Estimates for ideal, clean interfaces

- Dy(10-10)/MoSe2(0001) junction: ML-predicted r2SCAN+rVV10 (remark: this method failed a lab check: work of separation) work of separation 1.4 J/m2
- MgS(100)/SrSnO3(101) junction: ML-predicted r2SCAN+rVV10 work of separation 1 J/m2